Rough figures, taken from calculations and perturbed at random

AlN (aluminum nitride), H_i–Sc_Al complex by approximate HSE06 => association energy (Sc_Al^× + H_i^• ⇌ (Sc_Al-H_i)^•, positive = bound) 0.32 eV
wurtzite ZnO in P63mc, Cu on Zn's site next to S on O's site by approximate HSE06 (remark: Cu_Zn–S_O can rearrange into a lower defect) => association energy (Cu_Zn^× + S_O^× ⇌ (Cu_Zn-S_O)^×, positive = bound) 0.17 eV
2H-WSe2 in P63/mmc, no. 194, P_Se–N_Se complex by approximate HSE06 => association energy (N_Se^× + P_Se^× ⇌ (N_Se-P_Se)^×, positive = bound) -0.07 eV
beta-Ga2O3 in C2/m, no. 12, N_O–C_O complex by approximate HSE06 => association energy (C_O^••• + N_O^× ⇌ (C_O-N_O)^•••, positive = bound) 2.83 eV
GaAs (gallium arsenide), Sn_Ga–Be_Ga complex by approximate HSE06 => association energy (Be_Ga′ + Sn_Ga^• ⇌ (Be_Ga-Sn_Ga)^×, positive = bound) 0.68 eV
4H-SiC in P63mc, interstitial H next to interstitial N by approximate HSE06 (remark: N_i can rearrange into a lower defect) => association energy (neutral pair from neutral constituents, positive = bound) 3.94 eV
α-CaF2, H_i–O_F complex by approximate HSE06 => association energy (O_F′ + H_i^• ⇌ (O_F-H_i)^×, positive = bound) 3.05 eV
ordered Hf0.5Zr0.5O2 in Pc, no. 7, Y_Hf–N_O complex, an ordered alloy by approximate HSE06 (remark: the host may rearrange around N_O–Y_Hf(+4); N_O–Y_Hf(+4) may not be converged; the host may rearrange around N_O(+5); N_O(+5) may not be converged) => association energy (N_O^••••• + Y_Hf′ ⇌ (N_O-Y_Hf)^••••, positive = bound) 0.97 eV
hafnon (HfSiO4), Vac_O–N_O complex by approximate HSE06 => association energy (EF at midgap, positive = bound) 0.46 eV
C in Fd-3m, no. 227, H_i–Vac_C complex by approximate HSE06 => association energy (Vac_C^× + H_i^× ⇌ (Vac_C-H_i)^×, positive = bound) 5.78 eV
m-HfO2, H_i–La_Hf complex by approximate HSE06 (remark: the host may rearrange around La_Hf–H_i(+2); the host may rearrange around La_Hf(+1)) => association energy (La_Hf^• + H_i^• ⇌ (La_Hf-H_i)^••, positive = bound) -0.29 eV
Si, C_i–Ge_Si complex by approximate HSE06 => association energy (EF at the VBM, positive = bound) -0.18 eV
monoclinic ZrO2, Vac_O–F_O complex by approximate HSE06 => association energy (F_O^• + Vac_O^× ⇌ (F_O-Vac_O)^•, positive = bound) -0.44 eV
GaN (gallium nitride), Ga_i–Al_Ga complex by approximate HSE06 (remark: Al_Ga–Ga_i(+3) has rearranged away from the named sites) => association energy (Al_Ga^× + Ga_i^••• ⇌ (Al_Ga-Ga_i)^•••, positive = bound) 0.72 eV
sinoite (Si2N2O), N_O–B_Si complex by approximate HSE06 => association energy (B_Si′ + N_O′ ⇌ (B_Si-N_O)′′, positive = bound) -1.27 eV
bixbyite In2O3, Mo_In–C_O complex by approximate HSE06 (remark: a level of C_O–Mo_In may be missing) => association energy (EF at the CBM, positive = bound) 1.77 eV